{"formula": "Pd4Zn8In", "sg": "Pmm2", "xc": "ML-r2SCAN", "predicted bandgap [eV]": 0.00}
{"formula": "CaGe₂P₂", "sg": "P6₃/mmc", "xc": "ML-HSE06", "predicted bandgap [eV]": 0.29}